Predictions of a model fitted to DFT for real and hypothetical materials (not first-principles results)

With ML-DFT (r2SCAN), we obtain for Ca2InGa (P4/mmm) an intraband plasma frequency of 6.12 eV.
With ML-r2SCAN and r2SCAN+rVV10, we obtain for ZnFe₄Ta₂Si (P4/mmm) an electronic dielectric constant of 22.1.
With ML-r2SCAN+rVV10, we obtain for YNi₂(100) (Fd3̄m) on Ni₃Se₂(101̄1) (R32), fit 2 (remark: this method failed a lab check) a work of interfacial separation of 2.71 J m⁻².
With ML-DFT (r2SCAN), we obtain for Gd₂GeWO₈ (I4̄) an estimated VBM–CBM gap of 3.49 eV.